Surrogate-model predictions

When aluminum nitride (11-20) grown on distrontium silicide (100) is calculated with ML-predicted r2SCAN+rVV10, the ideal work of separation is 0.95 J m-2.
We ran ML-predicted r2SCAN+rVV10 on lead zirconate (011) grown on manganese(II) fluoride (101) and found that its ideal work of separation is 0.87 J m-2.
We ran ML-predicted r2SCAN+rVV10 on platinum dioxide (010) grown on KErTe<sub>2</sub>(10-14) and found that its ideal work of separation is 1.82 J m-2.
When Pnma BeAl2O4(100) on P63/mmc SrAgP(10-12) is calculated with ML-predicted r2SCAN+rVV10, the ideal work of separation is 2.23 J m-2.
When NbPd<sub>3</sub>(001) grown on thulium oxyiodide (001) is calculated with ML-predicted r2SCAN+rVV10 (remark: this method failed a lab check: work of separation), the ideal work of separation is 1.03 J m-2.
When Pm-3m TiTc(111) on F-43m ZnS(110) is calculated with ML-predicted r2SCAN+rVV10 (remark: this method failed a lab check: work of separation), the ideal work of separation is 2.29 J m-2.
We ran ML-predicted r2SCAN+rVV10 on Nb<sub>2</sub>B<sub>3</sub>(010) grown on tin dioxide (110) (remark: this method failed a lab check: work of separation) and found that its ideal work of separation is 3.16 J m-2.
When Ti<sub>2</sub>AlN(0001) grown on aluminum antimonide (111)B is calculated with ML-predicted r2SCAN+rVV10 (remark: this method failed a lab check: work of separation), the ideal work of separation is 3.32 J m-2.
When Ta<sub>2</sub>GaC(0001) grown on copper indium sulfide (101) is calculated with ML-predicted r2SCAN+rVV10 (remark: this method failed a lab check: work of separation), the ideal work of separation is 3.19 J m-2.
When molybdenum phosphide (0001) grown on aluminum diboride (10-11) is calculated with ML-predicted r2SCAN+rVV10, the ideal work of separation is 4.86 J m-2.
When YPt<sub>3</sub>(111) grown on cubic niobium nitride (100) is calculated with ML-predicted r2SCAN+rVV10, the ideal work of separation is 2.5 J m-2.
We ran ML-predicted r2SCAN+rVV10 on P6/mmm TaB2(0001) on C2/m TaAs2(20-1) and found that its ideal work of separation is 3.8 J m-2.